Crystal, Method, Remark, "Effective gate work function φm,eff [eV]"
"crystalline AuTiC2/HfO2, with 4.5 O/nm² at the interface", ML-DFT-r2SCAN, a learned potential made the glass; this method failed a lab check, 4.16
"largely disordered IrTi/Al2O3, with 2 O/nm² at the interface", ML-DFT-r2SCAN, a learned potential made the glass; this method failed a lab check, 4.29
Ti3Ni/SiO2, ML-DFT-r2SCAN, a learned potential made the glass; this method failed a lab check, 3.74
Rh3Ru/HfO2, ML-DFT-r2SCAN, a learned potential made the glass; this method failed a lab check, 4.60
crystalline BiTiN2 on amorphous HfSiO4, ML-DFT-r2SCAN, a learned potential made the glass; this method failed a lab check, 4.24
Cr3Ca/HfO2, ML-DFT-r2SCAN, a learned potential made the glass; this method failed a lab check, 3.28
largely disordered Au3Ir/HfO2, ML-DFT-r2SCAN, a learned potential made the glass; this method failed a lab check, 5.09
Cd3Y/Al2O3, ML-DFT-r2SCAN, a learned potential made the glass; this method failed a lab check, 3.56
TiBa/HfO2, ML-DFT-r2SCAN, a learned potential made the glass; this method failed a lab check, 3.27
"InTa/HfO2, with 2 O/nm² at the interface", ML-DFT-r2SCAN, a learned potential made the glass; this method failed a lab check, 4.22
W3V on amorphous ZrO2 with 4.5 O/nm² between them, ML-DFT-r2SCAN, a learned potential made the glass; this method failed a lab check, 4.13
MoSr on amorphous SiO2, ML-DFT-r2SCAN, a learned potential made the glass; this method failed a lab check, 2.94